{"compound": "amorphous Si84Sr10Ta6 oxide", "method": "ML-r²SCAN", "remark": "a learned potential made the glass", "ΔE_form [eV per atom]": -2.96}
{"compound": "amorphous As27Ge22Ga7S44", "method": "ML-r2SCAN+D3", "remark": "a learned potential made the glass", "ΔE_form [eV per atom]": -0.19}
{"compound": "amorphous Ti0.43Al0.34Si0.23Ox", "method": "ML-r²SCAN", "remark": "a learned potential made the glass", "ΔE_form [eV per atom]": -3.02}
{"compound": "amorphous Si-Al-Y-Mg-O-N (cation ratio Si:Al:Y:Mg = 51:26:15:8, N/(N+O) = 0.13)", "method": "ML-r²SCAN", "remark": "a learned potential made the glass", "ΔE_form [eV per atom]": -2.83}
{"compound": "amorphous Sb65Al35 oxynitride with 37% N", "method": "ML-r²SCAN", "remark": "a learned potential made the glass", "ΔE_form [eV per atom]": -1.51}
{"compound": "amorphous Ge–Sb–Te (28 at.% Ge, 22 at.% Sb and 50 at.% Te)", "method": "ML-r2SCAN+D3", "remark": "a learned potential made the glass", "ΔE_form [eV per atom]": 0.04}
{"compound": "amorphous Al0.52Sc0.34Ti0.14Ox", "method": "ML-r²SCAN", "remark": "a learned potential made the glass", "ΔE_form [eV per atom]": -3.28}
{"compound": "amorphous Si0.34Y0.34La0.32Ox", "method": "ML-r²SCAN", "remark": "a learned potential made the glass", "ΔE_form [eV per atom]": -3.47}
{"compound": "amorphous Ga–Te–S (38 at.% Ga, 48 at.% Te and 14 at.% S)", "method": "ML-r2SCAN+D3", "remark": "a learned potential made the glass", "ΔE_form [eV per atom]": -0.34}
{"compound": "amorphous titanium silicon oxide (Si/(Ti+Si) = 0.23)", "method": "ML-r²SCAN", "remark": "a learned potential made the glass", "ΔE_form [eV per atom]": -2.86}
{"compound": "amorphous Ti0.44Al0.36La0.15Si0.05Ox", "method": "ML-r²SCAN", "remark": "a learned potential made the glass", "ΔE_form [eV per atom]": -3.17}
{"compound": "amorphous Sc0.7Sr0.19La0.11Ox", "method": "ML-r²SCAN", "remark": "a learned potential made the glass", "ΔE_form [eV per atom]": -3.40}
{"compound": "amorphous Y0.36Si0.23Sc0.21Al0.2Ox", "method": "ML-r²SCAN", "remark": "a learned potential made the glass", "ΔE_form [eV per atom]": -3.45}
{"compound": "amorphous Si-Y-O-N (cation ratio Si:Y = 60:40, N/(N+O) = 0.12)", "method": "ML-r²SCAN", "remark": "a learned potential made the glass", "ΔE_form [eV per atom]": -3.03}
{"compound": "amorphous As50Se37Sb13", "method": "ML-r2SCAN+D3", "remark": "a learned potential made the glass", "ΔE_form [eV per atom]": 0.01}
{"compound": "amorphous Al-Si-O-N (cation ratio Al:Si = 63:37, N/(N+O) = 0.28)", "method": "ML-r²SCAN", "remark": "a learned potential made the glass", "ΔE_form [eV per atom]": -2.45}
{"compound": "amorphous Al0.71Si0.22Y0.07Ox", "method": "ML-r²SCAN", "remark": "a learned potential made the glass", "ΔE_form [eV per atom]": -3.13}
{"compound": "amorphous Si0.45La0.29Ta0.26Ox", "method": "ML-r²SCAN", "remark": "a learned potential made the glass", "ΔE_form [eV per atom]": -3.18}
{"compound": "amorphous Si-Sr-Mg-O-N (cation ratio Si:Sr:Mg = 50:27:23, N/(N+O) = 0.28)", "method": "ML-r²SCAN", "remark": "a learned potential made the glass", "ΔE_form [eV per atom]": -2.50}
{"compound": "amorphous Ge–Te–Se (22 at.% Ge, 66 at.% Te and 12 at.% Se)", "method": "ML-r2SCAN+D3", "remark": "a learned potential made the glass", "ΔE_form [eV per atom]": 0.04}
{"compound": "amorphous Ge13Sb2Te77Se8", "method": "ML-r2SCAN+D3", "remark": "a learned potential made the glass", "ΔE_form [eV per atom]": 0.07}
{"compound": "amorphous S15Si5As65Se15", "method": "ML-r2SCAN+D3", "remark": "a learned potential made the glass", "ΔE_form [eV per atom]": -0.03}
{"compound": "amorphous Si-Y-Sc-O-N (cation ratio Si:Y:Sc = 64:24:12, N/(N+O) = 0.05)", "method": "ML-r²SCAN", "remark": "a learned potential made the glass", "ΔE_form [eV per atom]": -3.10}
{"compound": "amorphous Al–Se (23 at.% Al and 77 at.% Se)", "method": "ML-r2SCAN+D3", "remark": "a learned potential made the glass", "ΔE_form [eV per atom]": -0.36}
{"compound": "amorphous Si-La-Sr-O-N (cation ratio Si:La:Sr = 73:25:2, N/(N+O) = 0.34)", "method": "ML-r²SCAN", "remark": "a learned potential made the glass", "ΔE_form [eV per atom]": -2.45}
{"compound": "amorphous Ge–Sb–Se (13 at.% Ge, 24 at.% Sb and 63 at.% Se)", "method": "ML-r2SCAN+D3", "remark": "a learned potential made the glass", "ΔE_form [eV per atom]": -0.19}
{"compound": "amorphous Ga–As–Sb–Te–S (13 at.% Ga, 32 at.% As, 10 at.% Sb, 36 at.% Te and 9 at.% S)", "method": "ML-r2SCAN+D3", "remark": "a learned potential made the glass", "ΔE_form [eV per atom]": -0.08}
{"compound": "amorphous Ge–Sb–Se (30 at.% Ge, 13 at.% Sb and 57 at.% Se)", "method": "ML-r2SCAN+D3", "remark": "a learned potential made the glass", "ΔE_form [eV per atom]": -0.16}
{"compound": "amorphous Ge–Si–Te–Se (39 at.% Ge, 9 at.% Si, 35 at.% Te and 17 at.% Se)", "method": "ML-r2SCAN+D3", "remark": "a learned potential made the glass", "ΔE_form [eV per atom]": -0.01}
{"compound": "amorphous Ga–Ge–Si–Te–Se (21 at.% Ga, 12 at.% Ge, 16 at.% Si, 31 at.% Te and 20 at.% Se)", "method": "ML-r2SCAN+D3", "remark": "a learned potential made the glass", "ΔE_form [eV per atom]": -0.19}
{"compound": "amorphous SiYTiOx (Si:Y:Ti = 86:7:7)", "method": "ML-r²SCAN", "remark": "a learned potential made the glass", "ΔE_form [eV per atom]": -2.99}
{"compound": "amorphous As–Te–Se (28 at.% As, 43 at.% Te and 29 at.% Se)", "method": "ML-r2SCAN+D3", "remark": "a learned potential made the glass", "ΔE_form [eV per atom]": 0.06}